Estimated by a model fitted to DFT

## P63/mmc Tm(0001) on Pmmn Cu3Al(021)
estimated r²SCAN+rVV10 results
work of separation W_sep: 3.2 J m-2

## FeNi3 (110) (Pm-3m)/Te (10-10) (P3121)
estimated r²SCAN+rVV10 results
remark: this method failed a lab check: work of separation
work of separation W_sep: 2.6 J m-2

## NdCd (110) (Pm-3m)/LaZn5 (0001) (P6/mmm)
estimated r²SCAN+rVV10 results
work of separation W_sep: 2.3 J m-2

## P43212 Cu2S(102) on P-3m1 AgScSe2(10-10)
estimated r²SCAN+rVV10 results
work of separation W_sep: 0.7 J m-2

## Cu (111)/baddeleyite-structured HfO2 (001)
estimated r²SCAN+rVV10 results
remark: this method failed a lab check: a work of adhesion's change between two substrates
work of separation W_sep: 1.1 J m-2

## Ir3Si (110) (I4/mcm)/SrN2O6 (100) (Pa-3)
estimated r²SCAN+rVV10 results
remark: this method failed a lab check: work of separation
work of separation W_sep: 1 J m-2

## Nb2AlC (10-10) (P63/mmc)/ScPtSb (110) (F-43m)
estimated r²SCAN+rVV10 results
remark: this method failed a lab check: work of separation
work of separation W_sep: 1.9 J m-2

## F-43m ZnS(110) on Fm-3m Rb2S(110)
estimated r²SCAN+rVV10 results
work of separation W_sep: 0.7 J m-2